Estimates, from a fitted model

Table. ML-estimated thermal conductivity [W m⁻¹ K⁻¹].
Li$_{0.94}$Mg$_{0.95}$Mn$_{0.05}$O$_{2}$ (space group R-3m): 8.8
CuCo0.8Sn1.2S4: 1.60
HfH$_{4}$: 14.7
Mg$_{0.08}$Si$_{0.92}$: 11.4
iodine pentachloride: 0.73
NbOsSb0.9Tl0.1: 6.9
PtAs: 19.8
KAgS: 1.07
Ni$_{4}$CeBr$_{12}$: 1.04
Na$_{0.6}$Li$_{0.4}$F: 7.3
Ge$_{3}$In$_{3}$La$_{2}$Te$_{15}$: 0.57
CaSi2NiS6: 1.95
CoBaB₂O₅: 2.87
In2K2STe3: 0.77
Ca4GdAl3O10: 2.09
In$_{2}$BaSiSe$_{6}$: 0.54
Bi$_{2}$Ca$_{2}$O$_{2}$Se$_{3}$: 1.15
Sm0.75Pr0.25F3: 1.99
MgSnP2: 7.8
Ca2Si7As4: 6.4
Bi$_{2}$BaTi$_{4}$: 1.73
GeAs$_{2}$O$_{7}$: 8.7
In$_{2}$Tl$_{3}$Sb$_{3}$S$_{9}$: 0.69
Mn$_{0.67}$Co$_{0.33}$PS$_{3}$: 3.83